Within ML-r²SCAN+rVV10, Mg3Al8Ag6Te12Se8 (I-4) is found to have a predicted band gap with spin-orbit coupling of 0.55 eV. Within ML-DFT-HSE06, Ba$_3$Ga$_{12}$PbO$_{23}$ (Pmn2$_1$) is found to have a predicted band gap with spin-orbit coupling of 3.77 eV.